The Cr(Ga) defect in Ga4Sb3As in I-42m (at the chemical potential limit most favorable to the defect) was studied in ML-r2SCAN+rVV10 with HSE06 band edges (remark: further charges may be stable), where its formation energy with Fermi level in mid gap equals 1.36 eV.
The Pd(i) defect in Ga5As3S3 in Cm (at the chemical potential limit most favorable to the defect) was studied in ML-r2SCAN with HSE06 band edges (remark: further charges may be stable), where its formation energy with Fermi level in mid gap equals 1.53 eV.